Estimates, from a fitted model

# ML-estimated volume per atom [Å³ per atom]; ML-estimated total thermal conductivity [W/(m K)]; ML-estimated Debye temperature Θ_D [kelvins]; ML-estimated formation enthalpy [eV/atom]
Zn0.9Ni0.1Gd: 23.3, 9.9, 220, -0.38
Dy$_{9}$As$_{5}$O$_{5}$: 20.2, 2.74, 290, -2.6
SiH18C14N2Br6: 13.26, 1.88, 190, -0.19
CsNa2AgO2: 19.75, 0.91, 220, -1.2
Cs$_{4}$As$_{3}$Pd$_{3}$Se$_{12}$: 31.6, 0.82, 130, -0.61
Ca$_{0.7}$SSr$_{0.3}$: 24.1, 6.9, 390, -2.5
SbSe$_{4}$Tl$_{3}$: 29.7, 0.360, 110, -0.30
Rb$_{3}$SnHO$_{4}$ [P2$_{1}$/m]: 18.95, 1.07, 220, -1.7
Ca$_{2}$ZnP$_{2}$: 22.4, 3.09, 400, -1.1
Er$_{4}$MgPd [F$\bar{4}$3m]: 26.2, 1.51, 190, -0.41
ScAgO$_{3}$: 11.71, 5.7, 450, -2.0
AlP(TeO$_{4}$)$_{2}$: 13.11, 1.98, 370, -2.0
Ba$_{2}$HoInTe$_{5}$: 35.5, 0.64, 170, -1.5
Sr$_{1.98}$Ba$_{0.02}$NdTaO$_{6}$ [P2$_{1}$/c]: 14.71, 1.92, 400, -3.4
LiRbCr$_{2}$O$_{7}$: 15.66, 1.47, 260, -1.9
RbV$_{2}$AgO$_{6}$ [C2/c]: 15.94, 1.09, 260, -2.1
HoTi2Zn2: 18.78, 16.7, 310, -0.29
NaYb$_{2}$Br$_{5}$: 30.6, 0.77, 160, -2.2
KAg$_{5}$MnAs$_{4}$O$_{14}$: 14.09, 1.17, 260, -1.3
ReH$_{8}$N$_{2}$Cl$_{6}$: 14.31, 1.42, 230, -0.68
Co7S8: 14.12, 7.6, 410, -0.50
KAlTa$_{2}$O$_{7}$: 13.83, 2.11, 410, -3.0
Rb$_{0.96}$Cs$_{0.04}$TaO$_{8}$N$_{2}$: 14.89, 1.43, 240, -1.2
La$_{0.1}$Lu$_{0.9}$AgGe: 20.0, 1.64, 300, -0.63
Ce2Ge4Ni7: 15.11, 11.4, 320, -0.59
SbAu: 23.3, 27.0, 150, -0.05
Lu$_{4}$Ir$_{5}$Ge$_{6}$: 17.63, 5.3, 250, -0.8
LaAl$_{3}$Cd$_{4}$O$_{10}$: 12.72, 2.31, 400, -2.5
CoCs$_{4}$F$_{4}$O$_{2}$Rb: 23.6, 0.60, 160, -2.3
Ti$_{2}$Al$_{3}$C$_{4}$: 10.91, 26.8, 800, -0.58
FeSiH$_{2}$S$_{4}$: 17.49, 2.40, 320, -0.59
Ba5GeCl6O4: 24.8, 0.99, 230, -2.8